Surrogate-model predictions

## zinc-blende GaAs, In_Ga-O_i complex
ML-estimated HSE06 results
binding energy for all-neutral constituents: -0.05 eV

## HfZrO4 (Pc), nearest-neighbour pair of the Li-on-Zr substitution and substitutional Al on the Zr site, an ordered alloy
estimated HSE06 results
complex binding energy with E_F at the host's own trapped hole's level: 0.99 eV

## α-CaF2, complex of Na occupying one Ca site and Be on the Ca sublattice at nearest-neighbour separation
ML-HSE06 results
binding energy (positive if they attract) (Be_Ca(-1) + Na_Ca(-1) → Be_Ca–Na_Ca(-2)): -0.23 eV

## silicon, extra, interstitial beryllium atom next to a F_i interstitial
estimated HSE06 results
binding energy of the +1 complex: 1.23 eV

## monoclinic Ga2O3, C occupying one O site and Ge on the Ga sublattice on neighbouring sites
ML-estimated HSE06 results
binding energy (positive if they attract) (between neutral defects): 1.39 eV

## monoclinic ZrO2, Cl interstitial and Ca occupying one Zr site side by side
ML-HSE06 results
binding energy of the neutral pair: 2.06 eV

## monoclinic HfO2, single Y atom replacing Hf and Mo occupying one Hf site on neighbouring sites
ML-predicted HSE06 results
fixed-charge binding energy (q = -1): 0.06 eV

## rhombohedral LaAlO3 (R-3c), nearest-neighbour configuration of substitutional B on the Al site and substitutional Ti on the Al site
estimated HSE06 results
complex binding energy for total charge 0: 0.15 eV